* Rh4PdNi3 (C2/m): ML-DFT (r2SCAN) DOS(EF) 1.16 per eV per atom
* YPt2Zn2C (P4/mmm): ML-DFT (r2SCAN) DOS(EF) 0.438 per eV per atom
* Ti3Sb16Te10 (P63/mcm): ML-r²SCAN+rVV10 DOS(EF) 0.202 per eV per atom
* InGa2Ge3 (Imm2): ML-DFT (r2SCAN) DOS(EF) 0.251 per eV per atom
* HfNbS (Pnma): ML-r²SCAN+rVV10 DOS(EF) 0.492 per eV per atom
* Ca4HfMg2NbIn (P1): ML-DFT (r2SCAN) DOS(EF) 0.688 per eV per atom
* Y2Ni3PdSb4 (P-4m2): ML-DFT (r2SCAN) DOS(EF) 0.373 per eV per atom
* Y3Rh3Os8 (C2/m): ML-DFT (r2SCAN) DOS(EF) 0.83 per eV per atom
* NiAs2Te6 (C2/m): ML-r²SCAN+rVV10 DOS(EF) 0.483 per eV per atom
* NbPdPt6 (P4/mmm): ML-DFT (r2SCAN) DOS(EF) 0.91 per eV per atom
* SmAgSi (P-62m): ML-DFT (r2SCAN) DOS(EF) 0.123 per eV per atom
* Sr4Li16Ca3Mg (C2/m): ML-DFT (r2SCAN) DOS(EF) 0.72 per eV per atom
* RhCoMn3 (Cmcm): ML-DFT (r2SCAN) DOS(EF) 0.416 per eV per atom
* TiAuZn (P6_3/mmc): ML-DFT (r2SCAN) DOS(EF) 0.474 per eV per atom
* Nb3Cu2Ni7Ge3Pd18 (R3m): ML-DFT (r2SCAN) DOS(EF) 0.472 per eV per atom
* LaPdAl (P-62m): ML-DFT (r2SCAN) DOS(EF) 0.602 per eV per atom
* Hf3Co2Ga3 (C2/m): ML-DFT (r2SCAN) DOS(EF) 0.433 per eV per atom
* Ca6Y2Hf (Fmmm): ML-DFT (r2SCAN) DOS(EF) 0.85 per eV per atom
* La8Al3GaCu6Ni (P2/m): ML-DFT (r2SCAN) DOS(EF) 0.74 per eV per atom
* Y2TiSn2Al3 (Pnma): ML-DFT (r2SCAN) DOS(EF) 0.367 per eV per atom
* Tb2Ru3Si5 (Ibam): ML-DFT (r2SCAN) DOS(EF) 0.152 per eV per atom
* ScZnGa2Al (I-4m2): ML-DFT (r2SCAN) DOS(EF) 0.344 per eV per atom
* LaNiZn (C2/m): ML-DFT (r2SCAN) DOS(EF) 0.606 per eV per atom
* Cs2Ca2InFeAu4 (Cm): ML-DFT (r2SCAN) DOS(EF) 0.477 per eV per atom
* CrPd6Au (P4/mmm): ML-DFT (r2SCAN) DOS(EF) 1.26 per eV per atom
* La5Ir3Al2 (I2_13): ML-DFT (r2SCAN) DOS(EF) 1.02 per eV per atom
* Ni2Sn3 (P-3m1): ML-DFT (r2SCAN) DOS(EF) 0.355 per eV per atom
* Hf2Mn4Ag5F2 (Amm2): ML-DFT (r2SCAN) DOS(EF) 0.368 per eV per atom
* YCdPd2Ga4 (Amm2): ML-DFT (r2SCAN) DOS(EF) 0.337 per eV per atom
* Ba3Ga6FePd29 (R3m): ML-DFT (r2SCAN) DOS(EF) 0.578 per eV per atom
* CaLa2Ag2 (P4/mbm): ML-DFT (r2SCAN) DOS(EF) 1.18 per eV per atom
* MgBaAl2 (P4/mmm): ML-DFT (r2SCAN) DOS(EF) 0.375 per eV per atom